Values estimated by a neural network for materials that may not exist (not calculations):

Ba₂Mg₇F₁₈ [Pca2₁] by ML-r²SCAN with spin–orbit coupling → conduction spin splitting coefficient α 0.0595 eV Å
CoPt2Zn [Cmmm] by ML-r2SCAN → Debye temperature 331 K
Rb₃YNp₃S₈ [R3̄m] by ML-r²SCAN+rVV10 → hole mass (in the ab plane) 1.79 m_e
ZnPdIr2O6 [Cmmm] by ML-r2SCAN → elastic constant (C33) 372 GPa
CdAlF5 [C2221] by ML-r2SCAN → largest thickness coupling k2 0.75 %
Sr10In2FePdSe17 [P-4m2], at 300 K by ML-r2SCAN → lattice thermal conductivity in 100 nm grains 0.67 W/(m K)
HfCoNi₂ [I4/mmm] by ML-r2SCAN → magnetisation 0.320 T
Li₃Ca₂Al₄Zn₃Ag₁₀ [P4̄m2] by ML-r2SCAN → interband ε2 (0.5 eV) 104